Surrogate-model predictions

1. cubic CsH (100) grown on monoclinic ZrO2 (110): surrogate r2SCAN+rVV10 ideal work of separation 0.93 J/m²
2. trigonal Ni2In3 (10-10) grown on orthorhombic PtSi (011): surrogate r2SCAN+rVV10 ideal work of separation 2.48 J/m²
3. cubic LaMg (100) grown on tetragonal InGaP2 (112) [zincblende (110)]: surrogate r2SCAN+rVV10 (remark: this method failed a lab check: work of separation) ideal work of separation 2.06 J/m²
4. fcc Cu (100) grown on tetragonal MgF2 (100): surrogate r2SCAN+rVV10 (remark: this method failed a lab check: work of separation) ideal work of separation 0.42 J/m²
5. hexagonal NiAs (10-10) grown on rhombohedral LaSb5O12 (10-14): surrogate r2SCAN+rVV10 (remark: this method failed a lab check: work of separation) ideal work of separation 1.02 J/m²
6. NaCl-type KH (100) grown on cubic InP (100): surrogate r2SCAN+rVV10 ideal work of separation 0.98 J/m²
7. Fm-3m HfC(100) on Fm-3m PbTe(100): surrogate r2SCAN+rVV10 (remark: this method failed a lab check: work of separation) ideal work of separation 0.78 J/m²
8. cubic SrTl (111) grown on face-centered cubic Pt (111): surrogate r2SCAN+rVV10 ideal work of separation 3.02 J/m²
9. interface between Ti (0001) and Y-terminated YB2 (11−21): surrogate r2SCAN+rVV10 (remark: this method has passed no lab check, and failed one on pairs that react) ideal work of separation 2.62 J/m²
10. rhombohedral CuRhO2 (01-12) grown on β-ThCl4 (001): surrogate r2SCAN+rVV10 ideal work of separation 0.97 J/m²
11. TiAl3-type NbGa3 (001) grown on trigonal MgO2H2 (0001): surrogate r2SCAN+rVV10 (remark: this method failed a lab check: work of separation) ideal work of separation 0.34 J/m²
12. hexagonal TaS2 (0001) grown on rhombohedral Ti5Al2C3 (0001): surrogate r2SCAN+rVV10 ideal work of separation 3.39 J/m²